Task: estimate the ML-r2SCAN+rVV10 result for amorphous Sn62Zn19In19 oxide (remark: a learned potential made the glass).
Answer: Young's modulus 120 GPa

Q: What does ML-DFT-r2SCAN give for ruthenium-cobalt-silicon-boron metallic glass (52 at.% Ru, 27 at.% Co, 12 at.% Si and 9 at.% B) (remark: a learned potential made the glass; the modulus is about 15% above a fully relaxed glass's)?
A: The Young's modulus is 170 GPa.

Q: What does ML-r2SCAN+rVV10 give for amorphous indium-germanium-tellurium-selenium (6 at.% In, 11 at.% Ge, 21 at.% Te and 62 at.% Se) (remark: a learned potential made the glass)?
A: The Young's modulus is 17 GPa.

Q: What does ML-r2SCAN+rVV10 give for amorphous calcium silicon aluminum oxynitride (Ca0.47Si0.34Al0.19O0.825N0.406) (remark: a learned potential made the glass)?
A: The Young's modulus is 103 GPa.

Task: estimate the ML-r2SCAN+rVV10 result for a-Si-B-P-O (cation ratio Si:B:P = 64:31:5) (remark: a learned potential made the glass).
Answer: Young's modulus 48 GPa

Q: What does ML-r2SCAN+rVV10 give for a-Hf-Ti-La-O (cation ratio Hf:Ti:La = 52:43:5) (remark: a learned potential made the glass)?
A: The Young's modulus is 133 GPa.

Task: estimate the ML-r2SCAN+rVV10 result for a-Ta-Te-Sr-O (cation ratio Ta:Te:Sr = 54:27:19) (remark: a learned potential made the glass).
Answer: Young's modulus 65 GPa

Task: estimate the ML-r2SCAN+rVV10 result for a-Si<sub>25</sub>Mg<sub>18.8</sub>O<sub>30.9</sub>N<sub>25.3</sub> (remark: a learned potential made the glass).
Answer: Young's modulus 148 GPa

Task: estimate the ML-r2SCAN+rVV10 result for amorphous Si79Co21 oxide (remark: a learned potential made the glass).
Answer: Young's modulus 64 GPa

Task: estimate the ML-r2SCAN+rVV10 result for amorphous phosphorus-carbon (54 at.% P and 46 at.% C, mass density 2.154 g cm⁻³) (remark: a learned potential made the glass).
Answer: Young's modulus 136 GPa

Task: estimate the ML-r2SCAN+rVV10 result for a-Te-Ti-Al-Nb-O (cation ratio Te:Ti:Al:Nb = 49:37:10:4) (remark: a learned potential made the glass).
Answer: Young's modulus 65 GPa

Task: estimate the ML-r2SCAN+rVV10 result for amorphous Si85Ni11P4 oxide (remark: a learned potential made the glass).
Answer: Young's modulus 66 GPa

Task: estimate the ML-r2SCAN+rVV10 result for amorphous Nb/Al-doped HfO<sub>2</sub> (17 cation % Nb and 7 cation % Al) (remark: a learned potential made the glass).
Answer: Young's modulus 139 GPa

Task: estimate the ML-r2SCAN+rVV10 result for amorphous Zn48Ta30W22 oxide (remark: a learned potential made the glass).
Answer: Young's modulus 69 GPa

Q: What does ML-DFT-r2SCAN give for amorphous Fe61B18Co10Ta11 (remark: a learned potential made the glass; the modulus is about 15% above a fully relaxed glass's)?
A: The Young's modulus is 174 GPa.

Task: estimate the ML-r2SCAN+rVV10 result for amorphous Zn22S58Te20 (remark: a learned potential made the glass).
Answer: Young's modulus 25 GPa

Task: estimate the ML-DFT-r2SCAN result for iron-boron-phosphorus metallic glass (76 at.% Fe, 8 at.% B and 16 at.% P) (remark: a learned potential made the glass; the modulus is about 15% above a fully relaxed glass's).
Answer: Young's modulus 153 GPa

Q: What does ML-r2SCAN+rVV10 give for amorphous Y/P-doped Al<sub>2</sub>O<sub>3</sub> (11 cation % Y and 9 cation % P) (remark: a learned potential made the glass)?
A: The Young's modulus is 134 GPa.

Task: estimate the ML-r2SCAN+rVV10 result for tin-germanium-antimony metallic glass (68 at.% Sn, 27 at.% Ge and 5 at.% Sb) (remark: a learned potential made the glass).
Answer: Young's modulus 50 GPa

Q: What does ML-r2SCAN+rVV10 give for amorphous germanium-tellurium-selenium (39 at.% Ge, 33 at.% Te and 28 at.% Se) (remark: a learned potential made the glass)?
A: The Young's modulus is 22 GPa.

Task: estimate the ML-r2SCAN+rVV10 result for amorphous germanium-tellurium-selenium (19 at.% Ge, 68 at.% Te and 13 at.% Se) (remark: a learned potential made the glass).
Answer: Young's modulus 19 GPa

Q: What does ML-r2SCAN+rVV10 give for a-Si-La-Ca-O (cation ratio Si:La:Ca = 49:34:17) (remark: a learned potential made the glass)?
A: The Young's modulus is 75 GPa.

Task: estimate the ML-DFT-r2SCAN result for amorphous Fe87Se6Co7 (remark: a learned potential made the glass; the modulus is about 15% above a fully relaxed glass's).
Answer: Young's modulus 134 GPa

Task: estimate the ML-DFT-r2SCAN result for cobalt-zirconium-boron metallic glass (83 at.% Co, 9 at.% Zr and 8 at.% B) (remark: a learned potential made the glass; the modulus is about 15% above a fully relaxed glass's).
Answer: Young's modulus 149 GPa